Surrogate-model predictions

{"compound": "MgTi₂O₅(110) deposited on TeO₃(011̄2)", "method": "estimated r2SCAN+rVV10", "interfacial work of separation [J/m2]": 2}
{"compound": "B₆P(101̄1) deposited on LuNiSb(110)", "method": "estimated r2SCAN+rVV10", "interfacial work of separation [J/m2]": 3.3}
{"compound": "SiTe₂(101̄0) deposited on SrAgP(0001)", "method": "estimated r2SCAN+rVV10", "remark": "this method failed a lab check: work of separation", "interfacial work of separation [J/m2]": 1.1}
{"compound": "In(110) deposited on TaN(101̄0) [P6̄2m]", "method": "estimated r2SCAN+rVV10", "interfacial work of separation [J/m2]": 2.4}
{"compound": "Sn(101) deposited on ZrNi₃(101̄0)", "method": "estimated r2SCAN+rVV10", "interfacial work of separation [J/m2]": 3.1}
{"compound": "Mg(0001) deposited on Sr₃P₂O₈(0001)", "method": "estimated r2SCAN+rVV10", "remark": "this method failed a lab check: work of separation", "interfacial work of separation [J/m2]": 0.4}
{"compound": "Bi₂Te₃(0001) deposited on Cs₂HgO₂(101)", "method": "estimated r2SCAN+rVV10", "interfacial work of separation [J/m2]": 0.2}
{"compound": "Pnma Pt2Ge3(001) on R3c Ag3AsS3(11-20)", "method": "estimated r2SCAN+rVV10", "remark": "this method failed a lab check: work of separation", "interfacial work of separation [J/m2]": 1.2}